Estimates for ideal, clean interfaces

When orthorhombic NiGe(001) covered by cubic Mo(110) is calculated with estimated r2SCAN+rVV10, the work of separation is 3.66 J m⁻².

When tetragonal Sn(101) covered by hexagonal Pt2Si3(0001) is calculated with estimated r2SCAN+rVV10, the work of separation is 1.87 J m⁻².

When Fm-3m ScB12(110) on C2/m TaSb2(001) is calculated with estimated r2SCAN+rVV10, the work of separation is 3.6 J m⁻².

We ran estimated r2SCAN+rVV10 on P63/mcm Ti5Si3(10-10) on I4/m Zr5Te4(110) and found that its work of separation is 2.3 J m⁻².

When Pm-3m BaMoO3(100) on P6/mmm NbAu2(11-20) is calculated with estimated r2SCAN+rVV10, the work of separation is 2.29 J m⁻².

We ran estimated r2SCAN+rVV10 on tetragonal Ca2ZnN2(001) covered by tetragonal BiOI(001) and found that its work of separation is 0.41 J m⁻².

When monoclinic HfS3(001) covered by tetragonal NbAs(103) is calculated with estimated r2SCAN+rVV10 (remark: this method failed a lab check: work of separation), the work of separation is 0.67 J m⁻².

When Pm-3m VIr3(110) on P4/mmm CoPt(100) is calculated with estimated r2SCAN+rVV10, the work of separation is 6.52 J m⁻².